ML-r2SCAN with spin–orbit coupling gives Ge20H10La2O18 [P-1, triclinic] a hole-band spin splitting of 0.00 meV. ML-r2SCAN with spin–orbit coupling predicts that Al4Sn5Hg6O22 [Fddd, orthorhombic] has a hole-band spin splitting of 0.00 meV. ML-r2SCAN with spin–orbit coupling gives CsRb2CaBr5 [Immm] a hole-band spin splitting of 0.00 meV. ML-r2SCAN with spin–orbit coupling gives Li18YGe3I3Cl24 [Fm-3m, cubic] a hole-band spin splitting of 0.00 meV.